Estimated by a model fitted to DFT

| Compound | Functional | Remark | Work of separation W_sep [J/m2] |
|---|---|---|---|
| Pm-3m Fe4N(100)/P6/mmm VB2(10-12) interface | ML-predicted r2SCAN+rVV10 | - | 5.54 |
| I41md NbP(001)/P-6m2 ZrTe(11-20) interface | ML-predicted r2SCAN+rVV10 | - | 2.86 |
| Fm-3m Co2FeSi(111)/P6/mmm YSi2(10-10) interface | ML-predicted r2SCAN+rVV10 | - | 4.21 |
| film of Ti(0001) on PtCoO2(01−12) | ML-predicted r2SCAN+rVV10 | this method has passed no lab check, and failed one on pairs that react | 5.17 |